ML-DFT (r2SCAN) gives LaNi5 on SiGe(001) an interface energy E_int of -0.8 J m⁻².
ML-RPBE gives Mn5In2Si (107) (No. 139) a ΔE_ads(OH) at the RPBE level of -0.7 eV.
ML-DFT (r2SCAN) predicts that Sr9Bi3N2 (P-3m1) has a G-modulus of 24 GPa.
ML-DFT (r2SCAN) predicts that Se55Ga17Te16Nb12 glass (remark: a learned potential made the glass) has an ε(0) of 17.
ML-hybrid DFT (HSE06) predicts that K3AgO (Pm-3m) has an estimated band gap of 1.0 eV.
ML-r2SCAN+rVV10 predicts that TiN (001) on YAlO3 (010) (remark: this method failed a lab check) has a work of separation of 1.9 J m⁻².
ML-r2SCAN+U and HSE06 gives PbTi2Sb2(PO4)6 (No. 148) an ε_s of 18.
ML-DFT (r2SCAN) gives ordered AlSb0.125As0.875 (No. 216) an isotope-pure κ_ph at T = 300 K, averaged over directions (BTE, r2SCAN) of 62 W/(m·K).
ML-r2SCAN+rVV10 predicts that Ba2MgAg (No. 160) has an estimated band gap of 0.0 eV.
ML-r2SCAN+rVV10 on a learned potential's paths gives vacancy-mediated sulfur self-diffusion in Ge5As2S8 (No. 164) (path: the easiest) a migration energy barrier of 0.9 eV.
ML-hybrid DFT (HSE06) gives K3NbO4 (No. 173) an estimated band gap of 5.5 eV.
ML-RPBE predicts that Li7Cr7WN16 (11-1) (No. 8) has an oxygen adsorption energy calculated with the RPBE functional of 0.5 eV.
ML-DFT (r2SCAN) predicts that Y6AsP3S2 (No. 12) has an estimated band gap of 0.0 eV.
ML-r2SCAN+rVV10 predicts that W (110) on BaSO4 (100) (remark: this method failed a lab check) has a work of separation of 0.7 J m⁻².
ML-r2SCAN+rVV10 predicts that In2O3-Ga2O3-SnO2 glass (molar ratio 47.9:23.1:29.1) (remark: a learned potential made the glass) has a modulus of elasticity of 114 GPa.
ML-r2SCAN+rVV10 predicts that In0.81La0.19O0.83N0.45 glass (remark: a learned potential made the glass) has a ΔE_f of -1.5 eV atom⁻¹.